ML-r2SCAN predicts that the (210) surface of ZrRhGa (space group Pnma) has a surface energy of 1.6 J/m2.
ML-r2SCAN predicts that the (221) surface of Zn3Cu (space group Pm-3m, No. 221) has a surface energy of 1.0 J/m2.
ML-r2SCAN predicts that the (112) surface of Y9Mg2InSn6 (space group I4/mmm, No. 139) has a surface energy of 1.0 J/m2.
ML-r2SCAN gives the (110) surface of strontium metavanadate (SrV2O6) (space group Pbcn, No. 60) a surface energy of 0.6 J/m2.